interface between Os3Ta and ZrO2, with 7 interfacial O atoms per nm²
functional: ML-r2SCAN
remark: a learned potential made the glass; this method failed a lab check
effective work function: 4.7 eV

Ni2O(OH)2 in R-3m, #166, at T = 300 K
functional: ML-r2SCAN+rVV10
isotopically pure lattice thermal conductivity: 26 W/(m K)

Zr4Co5Sn4 in P-43m, #215, (110) facet
functional: ML-r2SCAN
surface energy: 1.8 J/m²

LaZr5Au4 in P4/mmm, #123
functional: ML-r2SCAN
shear modulus: 36 GPa

Sb in R-3m, #166, Cu in dilute solid solution
functional: ML-r2SCAN+rVV10
heat of solution from its element: 1.1 eV

IrGa on CdTe(001)
functional: ML-r2SCAN with HSE06 band edges
remark: this method failed a lab check
electron barrier: 0.4 eV

Na2Hg(GeO3)2 in R-3, #148
functional: ML-HSE06
estimated band gap: 3.1 eV

amorphous P0.53Si0.47O0.928N0.891
functional: ML-r2SCAN+rVV10
remark: a learned potential made the glass
density: 2.8 g/cm³

Sc4Ti2In3N3 in C2/c, (110) surface
functional: ML-r2SCAN
work function: 3.4 eV

monolayer ZrS3 on Cu(110)
functional: ML-r2SCAN+rVV10 with HSE06 band edges
remark: this method failed a lab check
electron barrier: 0.2 eV

interface between Lu3Zn and SiO2
functional: ML-r2SCAN
remark: a learned potential made the glass
unrelaxed work of separation: 3.3 J/m²

Pt(111)/single-layer MoSe2 junction
functional: ML-r2SCAN+rVV10 with HSE06 band edges
remark: this method failed a lab check
electron barrier: 1.0 eV

CdMg3O4 in Pm-3n, at 300 K
functional: ML-r2SCAN+U
isotopically pure lattice thermal conductivity: 21 W/(m K)

wurtzite-derived CdSnN2
functional: ML-HSE06
electronic permittivity: 7.0

ZnPdBi in F-43m, #216
functional: ML-r2SCAN+rVV10
estimated band gap: 0.0 eV

amorphous 58TiO2–29SiO2–13ZrO2 (mol%)
functional: ML-r2SCAN+rVV10
remark: a learned potential made the glass
formation energy: -3.2 eV/atom